Crystal & Symmetry & Case & Theory & Change in net magnetic moment per vacancy [μ_B] \\
\hline
RbLiO$_2$ & Cmcm & neutral O vacancy defect (VO) & ML-r²SCAN & -0.002 \\
Y$_4$RuSn$_3$ & Pmm2 & neutral Y vacancy defect (VY) & ML-r²SCAN & 0.001 \\